The following values are all machine-learning estimates of the named functional's results, rather than calculations or measurements. Some random noise has been added.

According to surrogate DFT (r2SCAN), the best-site segregation energy (interface minus semiconductor interior) for the La3Sn7 (relaxed from COD 1563210)/SiGe (001) heterointerface hosting an extra S atom between lattice sites (remark: an idealized interface) equals -4.5 eV.
System: the Cr interstitial at the interface of Sc0.9Hf0.1O1.55 on Si (001) (remark: an idealized interface; a learned potential made the glass); functional: surrogate DFT (r2SCAN); segregation energy (best interface site versus semiconductor bulk, negative values favour pile-up): 1.0 eV.
Surrogate DFT (r2SCAN) | interstitial Sc sitting between the CaSi (CrB type) film and the Ge (110) surface (remark: an idealized interface) | solute segregation energy (energy with the dopant at its preferred interface site less that with it in the semiconductor) | -0.8 eV
The predicted bulk-to-interface segregation energy for S occupying one Si site at the boundary between Si (001) and a film of RuO2 (remark: an idealized interface), using surrogate DFT (r2SCAN), is -2.84 eV.
Based on surrogate DFT (r2SCAN), the dopant segregation energy for an extra Zn atom between lattice sites at the interface of Hf5Ge3 on Si (001) (remark: an idealized interface) is estimated at -2.46 eV.
For a substitutional Zn atom at an interface site in the LaIr5/Si (111) stack (remark: an idealized interface), the interface segregation energy (referenced to the dopant inside the semiconductor, negative if the best interface site attracts it) expected from surrogate DFT (r2SCAN) is -2.2 eV.
Based on surrogate DFT (r2SCAN), the interfacial segregation energy (energy at the preferred interface site, taking the semiconductor interior as zero) for substitutional Te on the Si site at the interface that Si (001) forms with Cu (remark: an idealized interface) is estimated at about -1.60 eV.
Applied to S occupying one Si site sitting between the CoSi (FeSi type) film and the Si (110) surface (remark: an idealized interface), surrogate DFT (r2SCAN) gives the interface segregation energy (referenced to the dopant inside the semiconductor, negative if the best interface site attracts it) as -3.1 eV.
Note on interstitial Ag at the interface of Si (001) with an overlayer of ErAs (remark: an idealized interface): segregation energy (dopant energy at the best interface site minus that inside the semiconductor) with surrogate DFT (r2SCAN) is -3.32 eV.
For a single B atom replacing Si at the boundary between SiGe3 (001) and a film of Tm0.7Al0.3O0.91N0.39 (remark: an idealized interface; a learned potential made the glass), the surrogate DFT (r2SCAN) segregation energy (dopant energy at the best interface site minus that inside the semiconductor) is -1.0 eV.
Estimated segregation energy (best interface site versus semiconductor bulk, negative values favour pile-up) for the Na interstitial placed at the V3Sn-on-Si (110) interface (remark: an idealized interface) (surrogate DFT (r2SCAN)): about -1.23 eV.
Method: surrogate DFT (r2SCAN); property: segregation energy per dopant atom; structure: HfO2 on Si (001) with the Au_i defect at the interface (remark: an idealized interface; a learned potential made the glass); value: -1.12 eV.
As for the Zr0.9Al0.1O1.95/Si (001) interface with an extra Hf atom between lattice sites (remark: an idealized interface; a learned potential made the glass), the best-site segregation energy (interface minus semiconductor interior) with surrogate DFT (r2SCAN) comes out at -2.6 eV.
The surrogate DFT (r2SCAN) bulk-to-interface transfer energy (dopant energy at the best interface site minus that in the semiconductor) for the O_i defect in the interfacial region of HfTiO4/Si (001) (remark: an idealized interface; a learned potential made the glass) is -0.34 eV.
